Estimated by a model fitted to DFT

According to surrogate r²SCAN+rVV10, Tl(0001)/C49-structured TiSi<sub>2</sub>(111) (remark: this method has passed no lab check, and failed one on pairs that react) has a work of separation of 1.15 J/m².